These calculated values have been blurred a little, so none is exact

With approximate DFT-HSE06, we obtain for C on O's site next to Mg on Zr's site in monoclinic ZrO2 (P21/c) a (2-/4-) transition level above the valence band of 3.89 eV.

Calculations on the complex formed by an O vacancy and substitutional C on the O site (V_O–C_O) in alpha-quartz SiO2 (P3221, #154) with approximate DFT-HSE06 (remark: C_O–v_O(-1) has rearranged away from the named sites) yield an association energy (C_O⁻ + V_O⁰ → (C_O-V_O)⁻, positive = bound) of 1.84 eV.

With approximate DFT-r2SCAN, we obtain for Sb migration by the interstitial mechanism in Ga2O3 (C2/m) (β-phase, charge +3) a migration energy along [0 1 0] of 0.55 eV.

Calculations on the complex formed by H at an interstitial site and substitutional Si on the Ga site (H_i–Si_Ga) in GaN with approximate DFT-HSE06 yield a (2+/0) transition level above the valence band of 2.54 eV.